Machine-learning estimates, not calculations

surrogate HSE06 run on bixbyite In2O3, Ta_In substitutional defect directly beside interstitial N finished: complex binding energy for total charge +4 = -1.37 eV
ML-estimated HSE06 run on monoclinic Ga2O3, Cl on O's site next to Sr on Ga's site finished: binding energy with pair and constituents neutral = 3.83 eV
ML-predicted HSE06 run on monoclinic HfO2 (P21/c), Fe on the Hf sublattice and an interstitial Co atom side by side finished: binding energy (positive if they attract) (Fermi level at mid-gap) = 1.24 eV
estimated HSE06 run on rutile SnO2, Hf at a Sn site paired with In in place of one Sn atom finished: binding energy (attraction positive) for Hf_Sn(0) + In_Sn(0) → Hf_Sn–In_Sn(0) = 0.33 eV